Calculated results with some random noise added

approximate HSE06 gives Ag on Zn's site next to a vacancy of O in wurtzite ZnO in P63mc a pair binding energy (energy cost of separating the pair) for Ag(Zn)^-1 + V(O)^+2 ⇌ (Ag(Zn)–V(O))^+1 of 1.71 eV.
approximate HSE06 gives the V(Zn)-V(Zn) associate in zinc-blende ZnS in No. 216 (remark: v_Zn–v_Zn can rearrange into a lower defect) a pair binding energy (energy cost of separating the pair) for V(Zn)^-2 + V(Zn)^-1 ⇌ (V(Zn)–V(Zn))^-3 of -0.08 eV.
approximate HSE06 predicts that diffusion of interstitial B in rhombohedral yttrium oxyfluoride (+3 charge state) (remark: In r2SCAN a form with the displaced host atom further from the guest, or the host further rearranged, lies up to 0.2 eV below the lowest compact form; In r2SCAN the search met a form with two or more host atoms on other elements' sites, 1.2 eV under the path's top) has an energy barrier for migration within the (0 0 1) plane of 0.69 eV.
approximate HSE06 predicts that the V(Hf)-W(Hf) associate in monoclinic hafnium dioxide (remark: W_Hf–v_Hf(+2) can rearrange into a lower defect; the host may rearrange around W_Hf–v_Hf(+2); a lower state of W_Hf–v_Hf(+2) may be missing; W_Hf–v_Hf can rearrange into a lower defect; the host may rearrange around v_Hf(0)) has a pair binding energy (energy cost of separating the pair) for W(Hf)^+2 + V(Hf)^0 ⇌ (W(Hf)–V(Hf))^+2 of -0.37 eV.
approximate HSE06 gives Sb on Si's site next to Sb on Si's site in zinc-blende SiGe in F-43m (an ordered alloy) a pair binding energy (energy cost of separating the pair) for Fermi level in the middle of the gap of -0.61 eV.
approximate r2SCAN gives diffusion of interstitial La in rutile stannic oxide (+3 charge state) (remark: The lowest form's or the saddle's largest moves, in the smaller cell and then in HSE06, add up to over 0.8 Å, so HSE06's value is less sure) an E_mig for 3D diffusion of 1.96 eV.
approximate r2SCAN gives V(Rh)-mediated Ag(Rh) diffusion in fcc metallic rhodium an E_mig for 3D diffusion of 1.82 eV.
approximate HSE06 gives the H(i)-Si(C) associate in 4H-silicon carbide a pair binding energy (energy cost of separating the pair) for Si(C)^0 + H(i)^+1 ⇌ (Si(C)–H(i))^+1 of 0.42 eV.